Calculated results with some random noise added

approximate r2SCAN gives the In interstitial carrying total charge +1 in 4H-SiC a hopping barrier for long-range diffusion (within the (0 0 1) plane) of 3.37 eV.